According to ML-r2SCAN meta-GGA, Ca₃AgGa₃ in Cmcm has a crystal density of 4.33 g/cc. According to ML-r2SCAN meta-GGA, Sr₄N₂O in Cmcm has a C66 of 36.5 GPa.